Surrogate-model predictions

Heᵢ diffusion in 4H-silicon carbide (doubly positive) was studied in estimated r2SCAN, where its migration barrier equals 2.16 eV.